Estimates for ideal, clean interfaces

{"formula": "I4_1md NbAs (103)/P-3m1 Ni2In3 (0001) stack", "xc": "ML-predicted r2SCAN+rVV10", "work of separation [J/m²]": 1.75}
{"formula": "Fm-3m HoAs (100)/I4/mmm Ba2SnO4 (001) stack", "xc": "ML-predicted r2SCAN+rVV10", "remark": "this method failed a lab check: work of separation", "work of separation [J/m²]": 1.29}
{"formula": "Y (0001) on a GeO2 (0001) (quartz type) substrate", "xc": "ML-predicted r2SCAN+rVV10", "remark": "this method failed a lab check: a work of adhesion's change between two substrates", "work of separation [J/m²]": 3.21}
{"formula": "Im-3m W (110)/P-3m1 HfSe2 (0001) stack", "xc": "ML-predicted r2SCAN+rVV10", "remark": "this method failed a lab check: work of separation", "work of separation [J/m²]": 1.12}
{"formula": "Pm-3m HoRh (100)/Pnma BaSi2O5 (100) stack", "xc": "ML-predicted r2SCAN+rVV10", "remark": "this method failed a lab check: work of separation", "work of separation [J/m²]": 0.76}
{"formula": "P3_121 Te (10-10)/Pm-3m LaAlO3 (110) stack", "xc": "ML-predicted r2SCAN+rVV10", "work of separation [J/m²]": 0.36}
{"formula": "I4/mmm MoSi2 (001)/Im-3m W (100) stack", "xc": "ML-predicted r2SCAN+rVV10", "work of separation [J/m²]": 5.96}
{"formula": "P63/mmc C(0001) on Im-3m Li(110)", "xc": "ML-predicted r2SCAN+rVV10", "work of separation [J/m²]": 0.91}